# ML estimates for possibly hypothetical materials (not first-principles results)

[ML-DFT-r2SCAN] cubic MgU3Be3Cu2Se11(110) surface (space group P-43m, #215): specific surface energy = 0.55 J m-2
[an ML model of the study of adsorption in HSE06 (starting from r2SCAN's structures)] orthorhombic Ca2BeP2(101) surface (space group Cmc2_1, #36): adsorption energy E_ads of S at the HSE06 level = -1.27 eV
[ML-DFT-r2SCAN] Y3BeBS7 (space group P63): electronic dielectric permittivity ε_el (r2SCAN meta-GGA) = 6.39
[ML-DFT-r2SCAN] Ba2Au4ZnSi (space group P-3m1): plasma frequency = 4.66 eV
[ML-r2SCAN with HSE06 band edges] LaSi/AlN(10-10) metal-semiconductor junction (remark: this method failed a lab check): φ_Bn = 2.43 eV
[ML-DFT-r2SCAN] orthorhombic LaRhO3 (space group Cmcm, #63), calculated at 300 K: phonon thermal conductivity of the isotopically pure crystal = 17.2 W/m-K
[ML-DFT-r2SCAN] trigonal LiTi9O4 (space group P321, #150): B_0 = 159 GPa
[ML-DFT-r2SCAN] amorphous Ge0.32Si0.08Te0.3Se0.3 (remark: a learned potential made the glass): static dielectric constant ε_0 = 16.3
[ML-r2SCAN, quasi-harmonic to first order] monoclinic Ga3Pt (space group C2/m, #12): r²SCAN orientation-averaged coefficient of linear thermal expansion at 300 K = 14.9 ppm/K
[ML-r2SCAN+rVV10] amorphous In0.23Te0.77 (remark: a learned potential made the glass): formation energy relative to the pure elements = -0.13 eV per atom
[ML-r2SCAN+rVV10] β-KBiS2(10-14)/β-Ba2TiO4(10-1) interface, lattice match 2 (remark: this method failed a lab check): work of separation = 0.69 J m-2
[ML-DFT-r2SCAN] hexagonal PrCuIn (space group P-62m, #189) (remark: without LO-TO splitting): highest-frequency Γ mode without LO–TO splitting = 163 cm-1
[ML-DFT-r2SCAN] triclinic Sr3SiGeB6O16 (space group P-1, #2), neutral silicon vacancy defect (Vac_Si), Si-rich conditions: ΔE_f = 13.59 eV
[an ML model of the study of adsorption in HSE06 (starting from r2SCAN's structures)] orthorhombic MoBaSb2(011) surface (space group Pmn2_1, #31): adsorption energy E_ads of N at the HSE06 level = 0.05 eV
[ML-DFT-r2SCAN] Tc-doped hcp-Co at 550 K: segregation free energy at grain boundaries (ΔF_seg) = -0.22 eV
[ML-DFT-r2SCAN] Rh/diamond(111) metal-semiconductor junction: areal energy density of the interface = 3.33 J m-2
[ML-r2SCAN+rVV10] amorphous Sc0.6Na0.4O1.1 (remark: a learned potential made the glass): Young's modulus of elasticity = 86 GPa
[ML-DFT-r2SCAN] amorphous Y0.49P0.19Zn0.19Zr0.13O1.66 (remark: a learned potential made the glass): static dielectric constant ε_0 = 15.3
[ML-r2SCAN+rVV10] rhombohedral Pt2CuAg (space group R-3m, #166): formation energy from the elements = -0.10 eV per atom
[ML-HSE06 + spin-orbit coupling] junction between AlP and In0.0625Ga0.9375As, (001) orientation, at the in-plane lattice constant of In0.125Al0.875As (remark: this method failed a lab check): barrier height for holes going from AlP to In0.0625Ga0.9375As = -0.86 eV
[ML-DFT-r2SCAN] SrMn2As2 (space group Pnma): static dielectric constant ε_0 = 16.8
[ML-DFT-r2SCAN] tetragonal BVO4(001) surface (space group I4_1/a, #88): specific surface energy = 0.25 J m-2
[ML-DFT-r2SCAN] monoclinic Gd(SO4)(OH) (space group P2_1/c, #14), calculated at 300 K: phonon thermal conductivity of the isotopically pure crystal = 2.30 W/m-K
[ML-DFT-r2SCAN] tetragonal Mg2Pt9Sb (space group P4/mmm, #123): plasma frequency = 3.69 eV
[ML-HSE06 + spin-orbit coupling] junction between In0.25Ga0.75As and Si0.0625Ge0.90625Sn0.03125, (110) orientation, at the in-plane lattice constant of GaAs (remark: this method failed a lab check): barrier height for electrons going from In0.25Ga0.75As to Si0.0625Ge0.90625Sn0.03125 = 0.13 eV
[ML-r2SCAN with HSE06 band edges] Rh/N-terminated diamond(100) metal-semiconductor junction (remark: this method failed a lab check): φ_Bn = 3.21 eV
[an ML model of the study of adsorption in HSE06+D4 (starting from r2SCAN's structures)] monoclinic Ba3ScBi3(31-2) surface (space group C2/m, #12): oxygen adsorption energy E_ads at the HSE06-D4 level = -1.23 eV
[ML-DFT-r2SCAN] orthorhombic Cu2CdGeSe2Te2 (space group Pmn2_1, #31): static dielectric constant ε_0 = 14.0
[ML-r2SCAN+rVV10 with HSE06 band edges] orthorhombic PtSi(011) deposited on hexagonal K3Sb(0001), lattice match 3 (remark: this method failed a lab check): φ_Bn = 0.06 eV
[ML-DFT-r2SCAN] FeNi12Si3 (space group Cmmm), (151) surface: E_vac − E_F = 4.82 eV
[ML-DFT-HSE06] Dy2SiO5 (space group C2/c), (310) surface, from the bulk band edges (remark: 4f levels left out): IP = 7.84 eV
[ML-r2SCAN+rVV10] K6RaLiTl3As4 (space group P21/m), at 300 K: phonon thermal conductivity of the isotopically pure crystal = 0.52 W/m-K